Machine-learning estimates, not calculations

[ML-predicted DFT-HSE06] α-quartz silicon(IV) oxide, Be interstitial adjacent to an O self-interstitial (Be(i)–O(i)): binding energy (positive = bound) for Fermi energy at the conduction band edge = 0.87 eV
[ML-predicted DFT-HSE06] zinc-blende gallium monophosphide (space group F-43m, No. 216), Te on the P site adjacent to the Na interstitial (Te(P)–Na(i)): binding energy (positive = bound) for neutral defects = -0.19 eV
[ML-predicted DFT-HSE06] 4H-carborundum, Ge on the Si site adjacent to the Co interstitial (Ge(Si)–Co(i)) (remark: shallow levels aren't counted): transition level ε(+/2+) measured from the VBM = 0.54 eV
[surrogate DFT-HSE06] monoclinic hafnium(IV) oxide, P on the Hf site adjacent to a vacant O site (P(Hf)–Vac(O)): binding energy (positive = bound) for P(Hf)′′′ + Vac(O)^{×} → (P(Hf)–Vac(O))′′′ = 1.57 eV
[ML-estimated DFT-HSE06] zinc-blende ZnS (space group F-43m, No. 216), P on the Zn site adjacent to the Cr interstitial (P(Zn)–Cr(i)) (remark: shallow levels aren't counted): transition level ε(0/+) measured down from the CBM = 1.64 eV
[estimated DFT-HSE06] α-Al2O3 (space group R-3c), Be on Al's site next to interstitial Cr: binding energy (positive = bound) for Be(Al)′ + Cr(i)^{•••} → (Be(Al)–Cr(i))^{••} = 2.43 eV
[ML-DFT-HSE06] hexagonal La2O3 (space group P-3m1), C on O's site next to Sr on La's site: binding energy (positive = bound) for neutral defects = 2.87 eV
[ML-estimated DFT-HSE06] zinc-blende Si0.5Ge0.5, F on the Ge site adjacent to S on the Ge site (F(Ge)–S(Ge)), an ordered alloy: binding energy (positive = bound) for F(Ge)^{•} + S(Ge)^{×} → (F(Ge)–S(Ge))^{•} = 1.57 eV
[surrogate DFT-HSE06] 2H-MoS2 (space group P63/mmc), Ta on Mo's site next to Zn on Mo's site (remark: shallow levels aren't counted): transition level ε(-/0) measured from the VBM = 0.14 eV
[estimated DFT-HSE06] monoclinic zirconium(IV) oxide, Hf on the Zr site adjacent to a Zr-on-O antisite (Hf(Zr)–Zr(O)) (remark: shallow levels aren't counted): transition level ε(2-/-) measured from the VBM = 4.94 eV
[ML-DFT-HSE06] hafnon (hafnium(IV) silicate), Si-on-Hf antisite adjacent to Zn on the Si site (Si(Hf)–Zn(Si)): binding energy (positive = bound) for Si(Hf)^{×} + Zn(Si)′ → (Si(Hf)–Zn(Si))′ = 1.03 eV
[ML-DFT-HSE06] zinc-blende gallium(III) antimonide, Al on the Ga site adjacent to F on the Sb site (Al(Ga)–F(Sb)) (remark: shallow levels aren't counted): transition level ε(2-/0) measured from the VBM = 0.66 eV
[ML-predicted DFT-HSE06] h-boron nitride, Hf on the B site adjacent to La on the B site (Hf(B)–La(B)) (remark: shallow levels aren't counted): transition level ε(+/2+) measured from the VBM = 0.75 eV
[ML-DFT-HSE06] diamond-cubic carbon, C-vacancy-assisted migration of C-site Mn, doubly negative: migration barrier = 7.37 eV
[surrogate DFT-HSE06] ZnTe (space group F-43m), Al migration by the interstitial mechanism, zinc-blende, charge +1: migration barrier = 1 eV
[ML-estimated DFT-HSE06] bixbyite diindium trioxide, vacant In site adjacent to an O self-interstitial (Vac(In)–O(i)) (remark: shallow levels aren't counted): transition level ε(3-/-) measured down from the CBM = 0.07 eV
[ML-estimated DFT-HSE06] CuAu-I ordered In0.5Ga0.5As (space group P-4m2, No. 115), Mg on the Ga site adjacent to Si on the As site (Mg(Ga)–Si(As)), an ordered alloy: binding energy (positive = bound) for Mg(Ga)′ + Si(As)′ → (Mg(Ga)–Si(As))′′ = -0.64 eV
[ML-DFT-HSE06] tungstenite (tungsten(IV) sulfide) (space group P6_3/mmc, No. 194), N on the S site adjacent to Si on the W site (N(S)–Si(W)): binding energy (positive = bound) for N(S)′ + Si(W)^{×} → (N(S)–Si(W))′ = 0.1 eV
[ML-estimated DFT-HSE06] wurtzite aluminium nitride (space group P6_3mc, No. 186), Mg on the Al site adjacent to the O interstitial (Mg(Al)–O(i)): binding energy (positive = bound) for Fermi energy at the valence band edge = 0.96 eV
[ML-DFT-r2SCAN] wurtzite gallium mononitride, B diffusing interstitially, singly negative: migration barrier = 1.78 eV
[ML-estimated DFT-HSE06] β-trisilicon tetranitride, C on the N site adjacent to Nb on the Si site (C(N)–Nb(Si)): binding energy (positive = bound) for neutral defects = 2.36 eV
[ML-DFT-HSE06] GeO2 (space group P3121), Mo migration by the interstitial mechanism, α-quartz, charge +2: migration barrier = 0.99 eV
[surrogate DFT-HSE06] diamond cubic elemental silicon, lattice vacancy adjacent to the C interstitial (Vac(Si)–C(i)): binding energy (positive = bound) for neutral defects = 3.23 eV
[estimated DFT-HSE06] zircon-type ZrSiO4, Sr on the Si site adjacent to the C interstitial (Sr(Si)–C(i)) (remark: shallow levels aren't counted): transition level ε(3+/4+) measured from the VBM = 0.41 eV
[ML-predicted DFT-HSE06] β-gallium sesquioxide (space group C2/m, No. 12), C interstitial adjacent to the F interstitial (C(i)–F(i)) (remark: shallow levels aren't counted): transition level ε(-/0) measured down from the CBM = 0.47 eV
[ML-DFT-HSE06] zinc-blende ZnSe (space group F-43m, No. 216), vacant Se site adjacent to the Co interstitial (Vac(Se)–Co(i)): binding energy (positive = bound) for Vac(Se)^{••} + Co(i)^{•} → (Vac(Se)–Co(i))^{•••} = -0.58 eV
[ML-DFT-HSE06] ceria (ceric oxide), Mg on the Ce site adjacent to the Be interstitial (Mg(Ce)–Be(i)) (remark: shallow levels aren't counted): transition level ε(0/2+) measured from the VBM = 0.78 eV
[ML-estimated DFT-r2SCAN] anatase titanium(IV) oxide, P diffusing interstitially, singly negative: migration barrier = 1.43 eV
[ML-DFT-HSE06] monoclinic InGaZnO4 (indium gallium zinc oxide) (space group P2/m, No. 10), Al on the In site adjacent to a vacant Zn site (Al(In)–Vac(Zn)), an ordered alloy (remark: shallow levels aren't counted): transition level ε(2-/+) measured from the VBM = 1.23 eV